Machine-learning estimates, not calculations

1. hexagonal Ru₇B₃(0001)/rhombohedral RbLaS₂(0001) interface: ML-estimated r²SCAN+rVV10 (remark: this method failed a lab check: work of separation) separation work 0.44 J/m^2
2. monoclinic Al$_{2}$O$_{3}$(100) grown on Cu$_{2}$CdSnS$_{4}$(001): ML-estimated r²SCAN+rVV10 separation work 0.4 J/m^2
3. WSe$_{2}$(0001) grown on ScPO$_{4}$(100): ML-estimated r²SCAN+rVV10 separation work 0.32 J/m^2
4. ZrTe(11$\bar{2}$0) grown on Ir(110): ML-estimated r²SCAN+rVV10 separation work 3.88 J/m^2